Estimated by a model fitted to DFT

Task: estimate the ML-predicted DFT-HSE06 result for La incorporated on the Al sublattice next to Be in an interstitial position in 2H-aluminum nitride (remark: shallow levels aren't counted).
Answer: (2+/0) CTL above the VBM 3.93 eV

Task: estimate the estimated DFT-HSE06 result for a Ga-site vacancy next to a N self-interstitial in wurtzite gallium(III) nitride in P63mc, No. 186.
Answer: pairing energy (energy released on pairing) for V_Ga⁰ + N_i⁺ ⇌ (V_Ga–N_i)⁺ 3.89 eV

Q: What does ML-predicted DFT-HSE06 give for F in an interstitial position next to F in an interstitial position in cubic gallium(III) arsenide?
A: The pairing energy (energy released on pairing) for neutral pair from neutral constituents is 1.24 eV.

Q: What does ML-predicted DFT-HSE06 give for Br incorporated on the F sublattice next to N in an interstitial position in fluorite calcium fluoride (remark: shallow levels aren't counted)?
A: The (4+/3+) CTL above the VBM is 0.4 eV.

Q: What does ML-predicted DFT-r2SCAN give for vacancy-mediated Sr diffusion on the Zr sublattice in tetragonal zirconium oxide (net charge -6)?
A: The migration barrier is 3.15 eV.

Q: What does estimated DFT-HSE06 give for Ti incorporated on the W sublattice next to Cu in an interstitial position in 2H-tungsten diselenide (remark: shallow levels aren't counted)?
A: The acceptor ionization energy (0/-) is 0.29 eV.

Q: What does surrogate DFT-r2SCAN give for migration of the Ru interstitial in zinc blende boron arsenide (singly positive)?
A: The migration barrier is 1.92 eV.

Task: estimate the surrogate DFT-HSE06 result for P on Ge's site next to S on Ge's site in zinc-blende SiGe in F-43m (an ordered alloy).
Answer: pairing energy (energy released on pairing) for P_Ge⁺ + S_Ge⁰ ⇌ (P_Ge–S_Ge)⁺ 0.4 eV

Task: estimate the ML-predicted DFT-HSE06 result for Nb incorporated on the B sublattice next to O incorporated on the N sublattice in hexagonal boron nitride.
Answer: pairing energy (energy released on pairing) for Nb_B⁰ + O_N⁰ ⇌ (Nb_B–O_N)⁰ 2.75 eV

Task: estimate the ML-predicted DFT-HSE06 result for Zr incorporated on the Ga sublattice next to an In-site vacancy in CuAu-I ordered GaInAs2 (alloy with ordered site occupancy).
Answer: pairing energy (energy released on pairing) for Zr_Ga⁺ + V_In²⁻ + e⁻ ⇌ (Zr_Ga–V_In)²⁻ 0.83 eV

Q: What does ML-predicted DFT-HSE06 give for substitutional Te next to Na in an interstitial position in diamond cubic silicon?
A: The pairing energy (energy released on pairing) for E_F at the VBM is -0.74 eV.

Task: estimate the estimated DFT-r2SCAN result for migration of the Br interstitial in rhombohedral yttrium oxyfluoride (singly negative).
Answer: migration barrier 1.49 eV

Q: What does surrogate DFT-HSE06 give for C incorporated on the O sublattice next to Sb incorporated on the La sublattice in rhombohedral lanthanum aluminum oxide (remark: shallow levels aren't counted)?
A: The (2+/+) CTL above the VBM is 2.7 eV.

Task: estimate the ML-predicted DFT-HSE06 result for F incorporated on the O sublattice next to Sr incorporated on the In sublattice in monoclinic IGZO in P2/m, No. 10 (alloy with ordered site occupancy).
Answer: pairing energy (energy released on pairing) for neutral pair from neutral constituents 3.19 eV

Q: What does surrogate DFT-HSE06 give for Nb incorporated on the Si sublattice next to P incorporated on the Si sublattice in tetragonal hafnium orthosilicate in I41/amd, No. 141?
A: The pairing energy (energy released on pairing) for Nb_Si⁻ + P_Si³⁻ ⇌ (Nb_Si–P_Si)⁴⁻ is 0.25 eV.

Q: What does ML-predicted DFT-HSE06 give for Mo on Ga's site next to Re on Ga's site in beta-Ga2O3 in C2/m (remark: shallow levels aren't counted)?
A: The (2+/+) CTL above the VBM is 2.67 eV.

Q: What does ML-estimated DFT-HSE06 give for K incorporated on the Si sublattice next to P incorporated on the Si sublattice in orthorhombic disilicon dinitride oxide in Cmc21, No. 36 (remark: shallow levels aren't counted)?
A: The (-/2-) CTL above the VBM is 2.63 eV.

Q: What does ML-estimated DFT-HSE06 give for B incorporated on the Zn sublattice next to N incorporated on the O sublattice in B4 zinc(II) oxide?
A: The pairing energy (energy released on pairing) for E_F at the VBM is 0.2 eV.

Task: estimate the surrogate DFT-r2SCAN result for migration of the Sb interstitial in zinc blende gallium(III) phosphide (triply positive).
Answer: migration barrier 1.57 eV

Q: What does ML-estimated DFT-HSE06 give for La incorporated on the Al sublattice next to an Al-site vacancy in θ-aluminium oxide in C2/m, No. 12?
A: The pairing energy (energy released on pairing) for La_Al⁰ + V_Al³⁻ ⇌ (La_Al–V_Al)³⁻ is 0.64 eV.

Q: What does ML-DFT-HSE06 give for interstitial Cr next to interstitial vanadium (V, which isn't a vacancy) in α-quartz SiO2 in P3221?
A: The pairing energy (energy released on pairing) for Cr_i⁰ + vanadium_i⁰ ⇌ (Cr_i–vanadium_i)⁰ is 1.27 eV.

Task: estimate the estimated DFT-HSE06 result for S incorporated on the O sublattice next to Si incorporated on the Zr sublattice in monoclinic HZO in Pc, No. 7 (alloy with ordered site occupancy) (remark: shallow levels aren't counted).
Answer: (6+/4+) CTL above the VBM 1.12 eV

Task: estimate the estimated DFT-HSE06 result for Br on N's site next to interstitial K in beta-Si3N4 in P63/m (remark: shallow levels aren't counted).
Answer: (+/-) CTL above the VBM 4.45 eV

Q: What does estimated DFT-HSE06 give for Cl incorporated on the O sublattice next to Ni in an interstitial position in alpha-quartz germanium oxide (remark: shallow levels aren't counted)?
A: The (+/0) CTL above the VBM is 5.04 eV.